Estimates, from a fitted model

# ML-estimated surface electron affinity [eV]; ML-estimated energy gap [eV]; ML-estimated bulk modulus K [GPa]
fluorine | 4.35, 6.13, 4.01
BaNaNb3O9 (barium sodium niobium oxide) | 3.47, 3.40, 104
HgH2C2Cl2N | 3.47, 3.77, 11.5
GeH5CI3N2 | 3.87, 1.81, 10.5
ZrH6CI3N | 3.80, 1.64, 13.4
Rh2Se3 | 4.83, 0.53, 119
SiH7C2NCl6 | 2.26, 5.49, 7.2
Ba0.9Sr0.1O (barium strontium oxide) (Fm-3m) | 0.74, 4.18, 75